{"formula": "Mn7SbO8(PO4)", "sg": "Imma", "case": "neutral O vacancy, O-rich", "xc": "ML-r2SCAN+U", "E_form [eV]": 3.4}
{"formula": "glassy Al0.66B0.34O0.965N0.357", "xc": "ML-r2SCAN+rVV10", "remark": "a learned potential made the glass", "formation energy relative to the pure elements [eV atom⁻¹]": -2.5}